Neural-network predictions for real and hypothetical materials

When Sb replacing Te in tetragonal In2Te3 (I41md) is calculated with ML-r2SCAN+rVV10 with HSE06 band edges (remark: further charges may be stable), the acceptor ionization energy (0/1-) is 0.58 eV.
When the amorphous SiO2/HfO2 interface with 3.6×10¹⁴ gadolinium atoms per cm² added as an oxide layer is calculated with ML-r2SCAN meta-GGA (remark: a learned potential made the glass; this method failed a lab check; the HfO2 is largely crystalline), the threshold voltage shift is -0.446 V.
We ran ML-r2SCAN meta-GGA on tetragonal Sc2Pt2Ag (P4/mbm) and found that its resistivity ρ at 300 K is 26.2 μΩ cm.
When CsIn2AcBr6 (R3) is calculated with ML-r2SCAN+rVV10, the modulus of rigidity is 3.69 GPa.
We ran ML-HSE06 hybrid DFT on monoclinic C10H14Cu2Cl2N4Se2 (P21/c) and found that its predicted bandgap energy is 3.35 eV.
We ran ML-HSE06 + SOC on the interface of AlGaAs (Al content 75%) with Al0.5Ga0.5As0.9375Sb0.0625, coherently strained to (001)-oriented In0.125Al0.875As (remark: this method failed a lab check) and found that its VBO (Al0.75Ga0.25As relative to Al0.5Ga0.5As0.9375Sb0.0625) is -0.24 eV.
We ran ML-HSE06 hybrid DFT on S on the P site in triclinic AgTiPS5 (P-1) (remark: further charges may be stable) and found that its (1+/0) donor level above the valence band is 0.88 eV.
We ran ML-r2SCAN+U on triclinic AgScBa(P2O7)2 (P1) and found that its mh* is 7.6 m0.
We ran ML-r2SCAN+rVV10 on Sr(111) on Mo2N(001) (anti-anatase structure) (remark: this method failed a lab check) and found that its ideal work of separation (W_sep) is 1.80 J m-2.
When the Ag (111)/ZrSe2 monolayer contact is calculated with ML-r2SCAN+rVV10 with HSE06 band edges (remark: this method failed a lab check), the n-type barrier height is 0.21 eV.
We ran ML-r2SCAN with HSE06 band edges on a Ti2Ga3/AlGaN2 (0001) Schottky junction (remark: this method failed a lab check) and found that its n-type barrier height is 1.22 eV.
We ran ML-HSE06 + SOC on the interface of Ge with SiGe (Ge content 71.875%), coherently strained to (001)-oriented Si (remark: this method failed a lab check) and found that its VBO (Ge relative to Si0.28125Ge0.71875) is 0.31 eV.
We ran ML-r2SCAN meta-GGA on Cu with Mg in solid solution (650 K) and found that its free energy of solute segregation to grain boundaries is -0.46 eV.
When a (10-14) slab of rhombohedral ZnCN2 (R-3m) (from the bulk band edges) is calculated with ML-r2SCAN meta-GGA, the ionization potential is 5.72 eV.
When amorphous Ta56Zn36Hf8 oxide is calculated with ML-r2SCAN+rVV10 (remark: a learned potential made the glass), the density is 7.48 g/cm^3.
We ran ML-r2SCAN meta-GGA on Ba2PdCuAl4 (Amm2) and found that its resistivity ρ at 300 K is 30.5 μΩ cm.
We ran ML-r2SCAN+rVV10 on hexagonal La6AlSb2 (P-62m) and found that its modulus of rigidity is 24.2 GPa.
We ran ML-r2SCAN+D3 on Ge38Si7As14Sb41 glass (at.%) (remark: a learned potential made the glass) and found that its predicted band gap excluding tail states is 1.12 eV.
When amorphous Si73Ir21S6 oxide is calculated with ML-r2SCAN+rVV10 (remark: a learned potential made the glass), the Young's modulus of elasticity is 67 GPa.
When a (0001) slab of trigonal CaZnSeS (P3m1) is calculated with ML-r2SCAN meta-GGA, the surface energy per unit area is 0.34 J m-2.
We ran ML-r2SCAN meta-GGA on a (121) slab of orthorhombic Sc2PS (Pnma) and found that its E_vac − EF is 3.41 eV.
We ran ML-r2SCAN meta-GGA on a (112) slab of monoclinic AgCrHfS4 (Cm) and found that its ionization potential is 5.88 eV.
When triclinic Fe2Se2O7 (P-1) is calculated with ML-PBEsol+U, the static dielectric constant κ is 12.2.
We ran an ML model of a learned potential on Si0.38Sr0.36Ta0.26O1.42N0.23 glass and found that its density is 4.80 g/cm^3.